Output of a DFT surrogate for real and hypothetical materials (not first-principles results):

[ML-DFT (r2SCAN)] Ca2Ge3Ir3PdRh (R-3m): interband ε2 (1.25 eV) = 29.9
[ML-DFT (r2SCAN)] Rh8Zn2Ni3 (Cmmm): interband ε2 (1.25 eV) = 56.7